Neural-network predictions for materials that may not exist:

ZrOs₂ deposited on β-Ga₂O₃ (100)
functional: ML-r2SCAN
interface energy: -1.28 J/m²